Properties predicted by machine learning for possibly hypothetical materials (not calculations)

formula & symmetry & theory & conduction-band polaron binding energy [meV] \\
\hline
monoclinic La₃GaSe₂S₄ & P2₁/c, monoclinic & ML-r2SCAN+rVV10 and r2SCAN & 52 \\
tetragonal AgAl₃Sb₂Te₂ & P-4m2, tetragonal & ML-r2SCAN+rVV10 and r2SCAN & 6 \\
Ba2Sc2Se5 & Pnma & ML-r2SCAN & 64 \\
tetragonal magnesium selenide & P4₂/mnm, tetragonal & ML-r2SCAN+rVV10 and r2SCAN & 32 \\
LaRhSeO6 & P-31c & ML-r2SCAN & 221 \\
Be2Si3GeTe13 & I-42m & ML-r2SCAN+rVV10 and r2SCAN & 7 \\
RbPbIO6 & P6322 & ML-r2SCAN & 116 \\
rhombohedral Cs₃Na₂PuBr₉ & R3m, rhombohedral & ML-r2SCAN+rVV10 and r2SCAN & 102 \\